1. Al3Si10P3 [Pmm2], at 300 K: ML-r2SCAN+rVV10 k_L (no isotope scattering) 43 W/mK